- YNa2Si2S7 (space group C2/c, no. 15): ML-hybrid DFT (HSE06) estimated band gap 3.11 eV
- Lu2Si2Sn2PdO10 (space group P2_1, no. 4): ML-hybrid DFT (HSE06) estimated band gap 2.29 eV
- Ta2O5 (space group Pmmn, no. 59): ML-GW (G₀W₀@r2SCAN) estimated band gap 4.33 eV
- PuAuI4 (space group I-4): ML-hybrid DFT (HSE06) estimated band gap 1.93 eV
- Ca3Ga2Se6 (space group Pmc21): ML-DD-r2SCANH with spin-orbit coupling estimated band gap 2.87 eV
- CdAg2GeTe2S2 (space group Fmm2, no. 42): ML-G0W0 with spin-orbit coupling estimated band gap 0.67 eV
- Ba16AsO15 (space group Im-3m, no. 229): ML-hybrid DFT (HSE06) estimated band gap 0.94 eV
- CaSrH4 (space group Pnma, no. 62): ML-hybrid DFT (HSE06) estimated band gap 3.78 eV
- Mn4GeS8 (space group R-3m): ML-HSE06+D3 estimated band gap 0.00 eV
- VOTe (space group Pmmn, no. 59): ML-hybrid DFT (HSE06) estimated band gap 0.00 eV
- UKO3Br (space group Imma, no. 74): ML-hybrid DFT (HSE06) estimated band gap 3.45 eV
- CoP2F8 (space group C2/m, no. 12): ML-hybrid DFT (HSE06) estimated band gap 4.84 eV
- Cr4VAs3S (space group C2/m, no. 12): ML-hybrid DFT (HSE06) estimated band gap 0.00 eV
- Be5CaP4 (space group C2/m, no. 12): ML-hybrid DFT (HSE06) estimated band gap 0.84 eV
- Rh4InLiS8 (space group F-43m, no. 216): ML-GW (G₀W₀@r2SCAN) estimated band gap 1.43 eV
- MgSrNa4Se4 (space group Ibam, no. 72): ML-DD-r2SCANH with spin-orbit coupling estimated band gap 4.18 eV
- SnY4S4 (space group C2/m, no. 12): ML-hybrid DFT (HSE06) estimated band gap 0.00 eV
- Cu3Y2LiSO4 (space group C2/c, no. 15): ML-hybrid DFT (HSE06) estimated band gap 2.87 eV
- Cs4OCl2 (space group Cmmm): ML-DD-r2SCANH with spin-orbit coupling estimated band gap 3.72 eV
- Ba2Te3O (space group C2/m, no. 12): ML-hybrid DFT (HSE06) estimated band gap 0.48 eV
- Ag2Al7Mg10Li7F50 (space group P-4m2, no. 115): ML-hybrid DFT (HSE06) estimated band gap 5.52 eV
- PtHgGaBr7 (space group P-1, no. 2): ML-hybrid DFT (HSE06) estimated band gap 2.74 eV
- Sn2CaN2 (space group R-3m, no. 166): ML-HSE06+D3 estimated band gap 1.79 eV
- Hf4ThInSe7 (space group R-3m): ML-hybrid DFT (HSE06) estimated band gap 0.00 eV
- TlCuLi2O4 (space group P2/m, no. 10): ML-hybrid DFT (HSE06) estimated band gap 1.98 eV
- Sc2Ge4Sb2O15 (space group C2/c, no. 15): ML-hybrid DFT (HSE06) estimated band gap 3.70 eV
- SnGeSeS (space group R3m, no. 160): ML-G0W0 with spin-orbit coupling estimated band gap 0.86 eV
- Mo6SeN2Cl18 (space group P1, no. 1): ML-hybrid DFT (HSE06) estimated band gap 1.83 eV
- BaGe7N10 (space group Pc): ML-DD-r2SCANH with spin-orbit coupling estimated band gap 4.54 eV
- SrBaLaSbTe4 (space group I-4): ML-DD-RSH-CAM with spin-orbit coupling estimated band gap 1.27 eV
- Al4Cd7SrAs4S8 (space group Cm, no. 8): ML-hybrid DFT (HSE06) estimated band gap 1.92 eV
- In4MgSc3 (space group I4/mmm, no. 139): ML-hybrid DFT (HSE06) estimated band gap 0.00 eV